Estimates, from a fitted model

For each compound: ML-estimated thermal conductivity k [W/(m K)]; ML-estimated enthalpy of formation from the elements [eV/atom]
dipotassium diselenide (KSe) (I4/mcm), 1.1 -1.10
ZnNd<sub>2</sub>O<sub>4</sub>, 2.8 -3.17
NiMg<sub>2</sub>As<sub>2</sub>, 8 -0.55
CrCsSe<sub>2</sub>, 1.4 -1.02
HfMg<sub>2</sub>Bi<sub>2</sub>, 2.3 -0.37
Cs<sub>4</sub>GeCl<sub>6</sub>, 0.35 -1.92
CeCoTe, 3.1 -0.95
Cs<sub>6</sub>BaZn<sub>2</sub>Sb<sub>2</sub>As<sub>2</sub>, 0.41 -0.65
Ca<sub>9</sub>Zn<sub>3</sub>CuPt<sub>3</sub>O<sub>19</sub>, 1.7 -2.26
Mg<sub>2</sub>Ge<sub>0.34</sub>Si<sub>0.66</sub>, 4.0 -0.29
AlOSbSe<sub>2</sub>, 1.6 -1.16
Yb<sub>3</sub>In<sub>5</sub>O<sub>12</sub>, 6.0 -2.66
AlGe2HO6, 5.4 -2.21
Eu2PCl, 2.1 -1.99
Cu<sub>0.55</sub>Ag<sub>0.4</sub>InS<sub>0.5</sub>Te<sub>1.5</sub> (I-42d), 1.0 -0.37
Zr<sub>0.88</sub>Ti<sub>0.12</sub>CoSb, 12 -0.77